Estimated by a model fitted to DFT

TiTe₂ (0001) (P3̄m1) deposited on PdHg (110) (P4/mmm)
functional: estimated r2SCAN+rVV10
separation work: 0.8 J/m^2

LaRh (010) (Cmcm) deposited on Ga₂AsP (112) (P4̄m2) [zincblende (110)]
functional: estimated r2SCAN+rVV10
remark: this method failed a lab check: work of separation
separation work: 1.5 J/m^2

Mo₂N (100) (I4₁/amd) deposited on ThOTe (001) (P4/nmm)
functional: estimated r2SCAN+rVV10
remark: this method failed a lab check: work of separation
separation work: 1 J/m^2

KLaS₂ (101̄1) (R3̄m) deposited on MgI₂ (0001) (P3̄m1)
functional: estimated r2SCAN+rVV10
separation work: 0.2 J/m^2

YbIn (110) (Pm3̄m) deposited on MoC (101̄1) (P6̄m2)
functional: estimated r2SCAN+rVV10
separation work: 2.6 J/m^2

Au (111) (Fm3̄m) deposited on Hf₃AlN (021) (Cmcm)
functional: estimated r2SCAN+rVV10
separation work: 3.9 J/m^2

I4/mmm VNi3(112) on Pnma BaCu2Se2(001)
functional: estimated r2SCAN+rVV10
remark: this method failed a lab check: work of separation
separation work: 2.7 J/m^2

RuAl (110) (Pm3̄m) deposited on MgAl₂O₄ (110) (Fd3̄m)
functional: estimated r2SCAN+rVV10
remark: this method failed a lab check: work of separation
separation work: 1.4 J/m^2

ScNbO₄ (110) (P2/c) deposited on HfO₂ (010) (Pbca)
functional: estimated r2SCAN+rVV10
separation work: 1.9 J/m^2

F-43m BN(110) on R3c Ag3AsSe3(11-20)
functional: estimated r2SCAN+rVV10
separation work: 0.4 J/m^2

Ti₂O (011̄1) (P3̄m1) deposited on MoSe₂ (0001) (P6₃/mmc)
functional: estimated r2SCAN+rVV10
remark: this method failed a lab check: work of separation
separation work: 1.2 J/m^2

R-3 MgPSe3(0001) on Pbcm PbO(100)
functional: estimated r2SCAN+rVV10
separation work: 0.2 J/m^2

Pm-3m LuMg(110) on Fm-3m CdF2(110)
functional: estimated r2SCAN+rVV10
remark: this method failed a lab check: work of separation
separation work: 3.6 J/m^2

DyH₂ (110) (Fm3̄m) deposited on LaAlO₃ (101̄4) (R3̄c)
functional: estimated r2SCAN+rVV10
remark: this method failed a lab check: work of separation
separation work: 2 J/m^2

P4/mmm MnAl(201) on P4/mmm TiAl(101)
functional: estimated r2SCAN+rVV10
separation work: 3.3 J/m^2

NbB₂ (101̄1) (P6/mmm) deposited on ThTe (110) (Pm3̄m)
functional: estimated r2SCAN+rVV10
separation work: 2.1 J/m^2

Pbcn Rh2O3(100) on P21/c TaON(100)
functional: estimated r2SCAN+rVV10
separation work: 3 J/m^2

Rh (111) (Fm3̄m) deposited on Ge₂ON₂ (010) (Cmc2₁)
functional: estimated r2SCAN+rVV10
remark: this method failed a lab check: work of separation
separation work: 2.5 J/m^2

ZrRh₃ (100) (Pm3̄m) deposited on CdF₂ (111) (Fm3̄m)
functional: estimated r2SCAN+rVV10
remark: this method failed a lab check: work of separation
separation work: 1.6 J/m^2

FeNi₃ (100) (Pm3̄m) deposited on Ga₂AsP (001) (P4̄m2) [zincblende (100)]
functional: estimated r2SCAN+rVV10
remark: this method failed a lab check: work of separation
separation work: 3.3 J/m^2

Nb₃Au (110) (Pm3̄n) deposited on CaPtO₃ (110) (Cmcm)
functional: estimated r2SCAN+rVV10
remark: this method failed a lab check: work of separation
separation work: 5.2 J/m^2

Ta (110)/fluorite-structured CeO₂ (111) interface
functional: estimated r2SCAN+rVV10
remark: this method failed a lab check: a work of adhesion's change between two substrates
ideal work of separation (W_sep): 3.2 J/m^2

KZnF₃ (100) (Pm3̄m) deposited on SrCN₂ (011̄2) (R3̄m)
functional: estimated r2SCAN+rVV10
separation work: 1.2 J/m^2

Cu (111)/rhombohedral trifluoride-structured AlF₃ (101̄0) interface
functional: estimated r2SCAN+rVV10
remark: this method failed a lab check: a work of adhesion's change between two substrates
ideal work of separation (W_sep): 0.2 J/m^2

MoP (0001) (P6̄m2) deposited on Co₂FeAl (100) (Fm3̄m)
functional: estimated r2SCAN+rVV10
separation work: 5.2 J/m^2

Y₂Ti₂O₇ (110) (Fd3̄m) deposited on Rb₂Te (110) (Fm3̄m)
functional: estimated r2SCAN+rVV10
separation work: 0.5 J/m^2

Pd (111) (Fm3̄m) deposited on HfO₂ (101) (P4₂/nmc)
functional: estimated r2SCAN+rVV10
remark: this method failed a lab check: work of separation
separation work: 1.4 J/m^2

Co (111) (Fm3̄m) deposited on CdS (0001)B (P6₃mc)
functional: estimated r2SCAN+rVV10
remark: this method failed a lab check: work of separation
separation work: 2.2 J/m^2

NiSb₂ (101) (Pnnm) deposited on Co (0001) (P6₃/mmc)
functional: estimated r2SCAN+rVV10
separation work: 2.2 J/m^2

Sr₃Ti₂O₇ (001) (I4/mmm) deposited on ScPdSb (100) (F4̄3m)
functional: estimated r2SCAN+rVV10
separation work: 0.7 J/m^2

Ni₃P (110) (I4̄) deposited on Cs₂P₃ (111) (Fmmm)
functional: estimated r2SCAN+rVV10
remark: this method failed a lab check: work of separation
separation work: 0.9 J/m^2

Pnma CaZrO3(001) on P4/nmm BiOI(001)
functional: estimated r2SCAN+rVV10
separation work: 0.4 J/m^2